Estimated by a model fitted to DFT

SiC (P63mc), Cr migration by the vacancy mechanism, 4H, on C's site, paired with a vacancy of C, charge 0 by ML-predicted DFT (r2SCAN) → migration barrier 5.46 eV
α-quartz GeO2, diffusion of interstitial C, q = +4 by estimated DFT (r2SCAN) → migration barrier 1.24 eV